Rough figures, taken from calculations and perturbed at random.

With exchange and correlation described by approximate HSE06, the binding energy of the complex for neutral pair from neutral constituents (energy cost of separating the pair) for the As<sub>Si</sub>–C<sub>O</sub> complex in alpha-quartz silica (remark: As_Si–C_O can rearrange into a lower defect) is 2.99 eV.
For reference, the approximate HSE06 trap depth E<sub>c</sub> − E<sub>t</sub> (+/0) for the S<sub>C</sub>–C<sub>i</sub> complex in carbon (C) (Fd-3m) (remark: the host may rearrange around S_C–C_i(0)) is about 4.20 eV.
The valence-band offset (Cd<sub>0.875</sub>Mg<sub>0.125</sub>Se minus GaAs<sub>0.1875</sub>Sb<sub>0.8125</sub>) for a Cd<sub>x</sub>Mg<sub>1−x</sub>Se (x = 0.875)/GaAs<sub>1−x</sub>Sb<sub>x</sub> (x = 0.8125) heterostructure on Cd<sub>0.875</sub>Mg<sub>0.125</sub>Se(110), according to approximate HSE06 + SOC, is -1.74 eV.
Result for B for Si in plane 1 (site 3, with 4 Ti and 2 Si as neighbours) at a contact of amorphous Ti0.50Si0.50 on Si, sample 14, approximate r2SCAN (Ansatz, unrelaxed, k points: 2) level, shift in the Schottky barrier for electrons: about 0.07 eV.
At the approximate r2SCAN level, the segregation energy E<sub>seg</sub> from the In<sub>0.5</sub>Al<sub>0.5</sub>As interior for N in place of As at the interface of In0.5Al0.5As on In0.5Ga0.5As(001) (0.72×10¹⁴ per cm²) is -0.02 eV.
Method: approximate HSE06; property: trap level E<sub>t</sub> − E<sub>v</sub> (2+/0); structure: the C<sub>Ga</sub>–H<sub>i</sub> complex in α-gallium nitride; value: 1.6 eV.
For a system consisting of migration of the Cl<sub>Se</sub>–V<sub>Se</sub> pair in tungsten diselenide (WSe<sub>2</sub>) (P6<sub>3</sub>/mmc, bulk 2H, charge state +1), the approximate HSE06 highest saddle-point energy for solute jumps is 3.06 eV.
Note that the approximate r2SCAN+rVV10 with HSE06 band edges valence-band offset (SiO<sub>2</sub> minus NiTiO<sub>3</sub>) for the SiO<sub>2</sub>(101) (P4<sub>1</sub>2<sub>1</sub>2)/NiTiO<sub>3</sub>(0001) (R-3) heterojunction is about -1.35 eV.
For a β-Al<sub>0.25</sub>In<sub>0.25</sub>Ga<sub>1.5</sub>O<sub>3</sub>/β-(Al<sub>x</sub>Ga<sub>1−x</sub>)<sub>2</sub>O<sub>3</sub> (x = 0.25) heterostructure on β-Al<sub>0.5</sub>Ga<sub>1.5</sub>O<sub>3</sub>(−201), the conduction-band offset (β-Al<sub>0.5</sub>Ga<sub>1.5</sub>O<sub>3</sub> minus β-Al<sub>0.25</sub>In<sub>0.25</sub>Ga<sub>1.5</sub>O<sub>3</sub>) expected from approximate dielectric-dependent hybrid + SOC is 0.1 eV.
This section concerns P substituting for Ge at the interface between GaAs and the Ge(110) substrate (sheet concentration of 1.46×10¹⁴ atoms/cm²), whose ΔE<sub>seg</sub> (bulk Ge → interface) in approximate HSE06 is about -0.1 eV.
In approximate HSE06, the migration energy along [0 1 0] associated with migration of the Sn<sub>Ga</sub>–V<sub>Ga</sub> pair in gallium oxide (Ga<sub>2</sub>O<sub>3</sub>) (C2/m, β-phase, charge state -2) (remark: r2SCAN's barrier changed by -0.33 eV from the smaller supercell to the larger, so it may not be converged in the cell's size) is 3.06 eV.
Approximate PBE0 predicts the trap level E<sub>t</sub> − E<sub>v</sub> (2-/4-) for the Mg<sub>Hf</sub>–Mg<sub>Hf</sub> complex in polar orthorhombic hafnium oxide (Pca2<sub>1</sub>) (remark: Mg_Hf–Mg_Hf(-4) may not be converged) to be about 2.58 eV.
Approximate r2SCAN+rVV10 with HSE06 band edges valence-band offset (WTe<sub>2</sub> minus PtSTe) for a vertical PtSTe/WTe<sub>2</sub> heterostructure of monolayers (remark: this method failed a lab check: barrier for holes): 0.3 eV.
For the Al<sub>Hf</sub>–Y<sub>Hf</sub> complex in HZO (HfZrO<sub>4</sub>) (Pc, ordered alloy), the binding energy of the complex for Al<sub>Hf</sub><sup>-</sup> + Y<sub>Hf</sub><sup>-</sup> -> (Al<sub>Hf</sub>-Y<sub>Hf</sub>)<sup>2-</sup> (energy cost of separating the pair) at the approximate r2SCAN level of theory is -0.02 eV.
The approximate r2SCAN data give the change in band lineup (InAs minus GaSb) for bismuth substituted for antimony at the interface of InAs grown on GaSb(001) (sheet concentration of 1.33×10¹⁴ atoms/cm²) as about 0.0 eV.
When Os(0001) on YTaO4(010) (M′-fergusonite structure) is treated with approximate r2SCAN+rVV10 with HSE06 band edges, the n-type Schottky barrier is 1.8 eV.
Modelling migration of the Fe<sub>Y</sub>–V<sub>Y</sub> pair in yttrium oxyfluoride (YOF) (R-3m, rhombohedral, charge state -3, unpaired electrons: 5) with approximate r2SCAN, one finds that the three-dimensional diffusion barrier (upper limit) is about 4.15 eV.
The approximate r2SCAN number for the segregation energy E<sub>seg</sub> from the InP interior of C_As or C_P at the In<sub>0.5</sub>Ga<sub>0.5</sub>As/InP(001) interface (sheet concentration of 1.43×10¹⁴ atoms/cm²) is about -0.2 eV.
